Formula & Space group & Case & Functional & Surface energy [J/m2] \\
\hline
Tb₄C₅Br₂ & C2/m & (100) face & ML-r2SCAN & 0.5 \\